| Compound | Symmetry | Theory | Remark | Result |
|---|---|---|---|---|
| PbLa₂Co₃O₉ | P1̄, no. 2 | ML-r2SCAN+U | - | energy offset ΔE to the next same-spin valence band 0.107 eV |
| Pt₃Sn(111)/B-terminated TaB₂(0001) interface | - | ML-r2SCAN+rVV10 | this method failed a lab check | adhesion energy W_ad (capped at twice the metal's surface energy) 2.87 J m⁻² |
| CaNbAl₃Pd | F4̄3m, no. 216 | ML-r2SCAN | - | B/G 1.65 |
| Sr2Y2CdSb5 | P1 | ML-r2SCAN+rVV10 | - | ε_2^inter(3 eV) 12.1 |